Q: What does ML-r²SCAN give for orthorhombic MgAs2 (100) (Pna2_1, orthorhombic)?
A: The surface energy is 0.49 J/m2.

Q: What does ML-r2SCAN+rVV10 give for Y0.55Zr0.45O1.725 glass (remark: a learned potential made the glass)?
A: The per-atom formation energy is -3.77 eV per atom.

Q: What does ML-r²SCAN give for monoclinic ZrAl3O6 (P2_1/m, monoclinic) (at 300 K)?
A: The κL (isotopically pure) is 13.6 W/m·K.

Task: estimate the ML-r2SCAN+rVV10 result for amorphous Ge36As19Sn8Te37 (remark: a learned potential made the glass).
Answer: per-atom formation energy 0.05 eV per atom

Q: What does ML-HSE06 + SOC give for the GaAsSb (37.5% Sb)/In0.25Al0.625Ga0.125As0.375Sb0.625 heterojunction on a (001) GaAs0.75Sb0.25 substrate (remark: this method failed a lab check)?
A: The valence band offset Ev(first layer) − Ev(second layer) is -0.08 eV.

Q: What does ML-r2SCAN+rVV10 with HSE06 band edges give for an YB6 (110) [Pm-3m] contact to Bi2GeO5 (100) [Cmc2_1] (remark: this method failed a lab check)?
A: The n-type SBH is 0.73 eV.

Q: What does ML-r²SCAN give for the bismuth–lanthanum anti-site defect pair in orthorhombic La4Bi2O9 (Pbam, orthorhombic) (charge: 0)?
A: The energy required to interchange two atoms on nearby lattice sites is 0.90 eV.

Task: estimate the ML-HSE result for orthorhombic ordered GaSe0.25S1.75 (Pmn2_1, orthorhombic).
Answer: predicted electronic band gap 2.87 eV

Q: What does ML-HSE give for cubic Ca4NaB3N6 (Im-3m, cubic)?
A: The ion-clamped dielectric constant is 3.82.

Q: What does ML-HSE give for amorphous Se7Ga11Te82 (remark: a learned potential made the glass)?
A: The predicted Eg (without band tails) is 1.19 eV.

Q: What does ML-r2SCAN+rVV10 give for the NiSi2 (110)/1L-GaSe contact?
A: The work per unit area to rigidly separate the interface is 0.33 J/m2.

Q: What does an ML model of the study of a defect (r2SCAN, against HSE06's band edges) give for Cu_i in tetragonal ordered Cd0.75Mg0.25Te (I-42m, tetragonal) (remark: further charges may be stable)?
A: The ΔEf of the defect at midgap under optimal growth conditions for its formation is 0.98 eV.

Q: What does ML-r2SCAN+rVV10 with HSE06 band edges give for interstitial Se in SrCd3Se4 (Pmn21) (in the growth that favours it most) (remark: further charges may be stable)?
A: The defect formation energy with EF halfway between the VBM and CBM is 0.96 eV.

Q: What does ML-r²SCAN give for triclinic Zr7S12 (101) (P-1, triclinic)?
A: The work function φ is 4.54 eV.

Q: What does ML-r²SCAN give for triclinic Mo5TaLi5Se8 (P1, triclinic)?
A: The predicted electronic band gap is 1.30 eV.

Q: What does ML-r²SCAN give for tetragonal AlPt2HfLa (I-4m2, tetragonal)?
A: The K0 is 126 GPa.